Properties predicted by machine learning for materials that may not exist (not first-principles results):

Q: What does ML-r²SCAN+rVV10 give for an In(001) contact to monolayer SnS2?
A: The energy per unit area to separate the interface into unrelaxed slabs is 0.86 J m⁻².

Task: estimate the ML-r²SCAN+rVV10 result for a ZrN(100) contact to monolayer h-BN.
Answer: energy per unit area to separate the interface into unrelaxed slabs 0.47 J m⁻²

Q: What does ML-r²SCAN+rVV10 give for a Sn(100) contact to monolayer SnSe?
A: The energy per unit area to separate the interface into unrelaxed slabs is 0.55 J m⁻².

Task: estimate the ML-r²SCAN+rVV10 result for monolayer SnS2 on ZrSiS.
Answer: energy per unit area to separate the interface into unrelaxed slabs 0.24 J m⁻²